compound; symmetry; system; functional; remark; (−/0) CTL above the VBM [eV]
orthorhombic GeSe (germanium selenide); #62; Al on the Ge site; ML-HSE06; further charges may be stable; 0.86